Approximate values from a learned model for materials that may not exist (not simulated directly)

crystal, method, remark, result
β-Al1.25In0.5Ga0.25O3/β-Al1.25Ga0.75O3 on β-In0.25Ga1.75O3(001), an ML model of a dielectric-dependent hybrid+SOC, this method failed a lab check, valence-band offset (β-Al₁.₂₅In₀.₅Ga₀.₂₅O₃ minus β-Al₁.₂₅Ga₀.₇₅O₃) 0.03 eV
"junction between BaTiO₃ and LaAl₀.₅Y₀.₅O₃, pseudomorphic on K₀.₅Ag₀.₅TaO₃(001)", an ML model of a dielectric-dependent hybrid+SOC, this method failed a lab check, valence-band offset (BaTiO₃ minus LaAl₀.₅Y₀.₅O₃) 0.35 eV
"junction between β-Al₀.₇₅In₀.₅Ga₀.₇₅O₃ and β-Al₁.₂₅Ga₀.₇₅O₃, pseudomorphic on β-Ga₂O₃(001)", an ML model of a dielectric-dependent hybrid+SOC, this method failed a lab check, valence-band offset (β-Al₀.₇₅In₀.₅Ga₀.₇₅O₃ minus β-Al₁.₂₅Ga₀.₇₅O₃) 0.33 eV
"junction between β-Al₁.₂₅Ga₀.₇₅O₃ and β-Al₁.₂₅In₀.₅Ga₀.₂₅O₃, pseudomorphic on β-Ga₂O₃(−201)", an ML model of a dielectric-dependent hybrid+SOC, this method failed a lab check, valence-band offset (β-Al₁.₂₅Ga₀.₇₅O₃ minus β-Al₁.₂₅In₀.₅Ga₀.₂₅O₃) -0.38 eV